# Predictions of a model fitted to DFT for known or invented materials (not calculations)

With ML-r²SCAN+rVV10, we obtain for the CoSi₂(111)–1L PbI₂ interface an unrelaxed work of separation W_sep of 0.2 J/m^2. With ML-r²SCAN+rVV10, we obtain for the NbSe₂–1L HfS₂ interface an unrelaxed work of separation W_sep of 0.3 J/m^2. With ML-r²SCAN+rVV10, we obtain for the Ir(111)–1L phosphorene interface an unrelaxed work of separation W_sep of 3.4 J/m^2. Calculations on the ZrN(100)–1L PdS₂ interface with ML-r²SCAN+rVV10 yield an unrelaxed work of separation W_sep of 2.8 J/m^2. Calculations on the TaC(100)–1L MoSSe (S side down) interface with ML-r²SCAN+rVV10 yield an unrelaxed work of separation W_sep of 0.8 J/m^2. Calculations on monolayer PdS2 on PtTe with ML-r²SCAN+rVV10 yield an unrelaxed work of separation W_sep of 0.3 J/m^2. Calculations on monolayer WSSe (Se side down) on NbN(100) with ML-r²SCAN+rVV10 yield an unrelaxed work of separation W_sep of 0.8 J/m^2. With ML-r²SCAN+rVV10, we obtain for monolayer MoS2 on NbC(100) an unrelaxed work of separation W_sep of 0.7 J/m^2. With ML-r²SCAN+rVV10, we obtain for the Ga(010)–1L GeS interface an unrelaxed work of separation W_sep of 1.1 J/m^2. Calculations on monolayer ZrSe2 on VSe2 with ML-r²SCAN+rVV10 yield an unrelaxed work of separation W_sep of 0.3 J/m^2. Calculations on monolayer Bi2Se3 on Mg(0001) with ML-r²SCAN+rVV10 yield an unrelaxed work of separation W_sep of 2.1 J/m^2. Calculations on the ZrSiTe–1L SnSe interface with ML-r²SCAN+rVV10 yield an unrelaxed work of separation W_sep of 0.4 J/m^2. With ML-r²SCAN+rVV10, we obtain for the Os(0001)–1L HfS₂ interface an unrelaxed work of separation W_sep of 1.4 J/m^2. With ML-r²SCAN+rVV10, we obtain for the Al(111)–1L α-In₂Se₃ (octahedral In down) interface an unrelaxed work of separation W_sep of 0.9 J/m^2. Calculations on the Tl(0001)–1L WSSe (Se side down) interface with ML-r²SCAN+rVV10 yield an unrelaxed work of separation W_sep of 0.4 J/m^2. Calculations on the AuAl₂(111)–1L PtTe₂ interface with ML-r²SCAN+rVV10 yield an unrelaxed work of separation W_sep of 0.9 J/m^2.